Estimates, from a fitted model

# ML-estimated Debye temperature [K]; ML-estimated bulk modulus B [gigapascals]; ML-estimated Youngs modulus [gigapascals]
HgPF7 is 193 26.5 26.5
MgSnPd is 265 86 82
RuSi₅ (space group I4/mcm) is 588 152 220
Nd₀.₇Gd₀.₃ (space group P6₃/mmc) is 164 33.8 44.9
CuGe₂Rh is 341 138 157
Sn₀.₃In₀.₇Te is 166 30.6 42.5
Gd₀.₄₈Dy₀.₅₂Fe₃.₉₆Al₈ is 497 120 191
Rh3In2 is 287 168 166
YP₇ (space group P2₁/c) is 408 56 91
Ti₄.₈₇Zr₀.₁₃Sn₃ is 324 107 137
TiGeRh is 361 180 203
Y₅Se₇ is 249 62 72
Li₄Ti₄.₈Te₀.₂O₁₂ is 629 121 166
Re0.78Mo0.22 is 346 338 368
BaSnCu2S2O2 is 285 66 77
AlCrF₆ (space group Fm3̄m) is 571 79 152
Mn₂SnSb₂ is 227 42.6 68
Lu₃Si₄Ge₄ is 327 94 135
Ge₀.₁Au₀.₉ is 138 141 58
Lu2Ga8S is 274 77 105
F2 is 157 4.01 8.9
Mn₀.₀₃Zn₀.₉₇I₂O₆ is 226 25.1 41.8
NaTaS₂ is 356 90 133
Zr3.45Sn0.55 is 261 99 116
Te₄Al₇Si₅ (space group I4/mmm) is 302 48.2 68
Ba2Sr2MnAg2As4 is 214 46.5 72
HfZrVBOs is 369 200 272
KPdC2 is 248 36.0 43.8
Mg₂Al₄Fe₃Co₉Si₁₀ is 597 175 266
KAl₀.₉₉Ga₀.₀₁Si is 343 34.6 54
YGePt is 284 133 153
Ca₀.₉₂La₀.₀₈Pt₂ is 260 147 168